A fitted model's guesses (not calculations):

[ML-r2SCAN] monoclinic TiTa2Zn [C2]: ε_2^inter(5 eV) = 10.9
[ML-r2SCAN] orthorhombic HfZr2MoRh2In3 [Amm2]: ε_2^inter(5 eV) = 10.3
[ML-r2SCAN+rVV10] monoclinic ZrVTe4 [C2/m]: ε_2^inter(5 eV) = 8.33
[ML-r2SCAN] tetragonal Ta4Ti8VS4N11 [I4/mmm]: ε_2^inter(5 eV) = 7.04
[ML-r2SCAN] Ba2In4Cu3AgPd6 [P-4m2]: ε_2^inter(5 eV) = 4.34
[ML-r2SCAN] tetragonal Al8InGeMo10 [P-4m2]: ε_2^inter(5 eV) = 12.1
[ML-r2SCAN] orthorhombic ScCu5 [Pmmn]: ε_2^inter(5 eV) = 7.43
[ML-r2SCAN] LaInGa4Ge2Pd2 [Imm2]: ε_2^inter(5 eV) = 7.01
[ML-r2SCAN] In3WAu5 [P63/mcm]: ε_2^inter(5 eV) = 5.63
[ML-r2SCAN] tetragonal LaAg4Ti2 [I4/mmm]: ε_2^inter(5 eV) = 6.57
[ML-r2SCAN+rVV10] orthorhombic Ba8Tl3Ge4Pd [Amm2]: ε_2^inter(5 eV) = 5.18
[ML-r2SCAN] BaMg3Pd2 [Pm]: ε_2^inter(5 eV) = 2.83
[ML-r2SCAN] monoclinic Sr2Cu2Ge [C2/m]: ε_2^inter(5 eV) = 4.58
[ML-r2SCAN] PtGaSi [F-43m]: ε_2^inter(5 eV) = 7.60
[ML-r2SCAN] monoclinic YThSi2 [C2/c]: ε_2^inter(5 eV) = 9.8
[ML-r2SCAN] hexagonal DyRhBi [P-62m]: ε_2^inter(5 eV) = 10.2
[ML-r2SCAN] orthorhombic Sc2Pd2Si [Fdd2]: ε_2^inter(5 eV) = 8.7
[ML-r2SCAN] tetragonal La2Ga4Al3B [P-4m2]: ε_2^inter(5 eV) = 7.40
[ML-r2SCAN] monoclinic Ba10Tb2Sm3Ge10 [C2/m]: ε_2^inter(5 eV) = 6.10
[ML-r2SCAN] orthorhombic Mg14Zn3NiSn [Pmmn]: ε_2^inter(5 eV) = 1.53
[ML-r2SCAN] orthorhombic Co2MoN3 [Imm2]: ε_2^inter(5 eV) = 6.90
[ML-r2SCAN] tetragonal Sc4Zn2O [I4/mmm]: ε_2^inter(5 eV) = 6.26
[ML-r2SCAN] LaPd2InGa2 [F-43m]: ε_2^inter(5 eV) = 7.65
[ML-r2SCAN] orthorhombic Sc4FeCoPd6Pt7 [Pmmm]: ε_2^inter(5 eV) = 8.08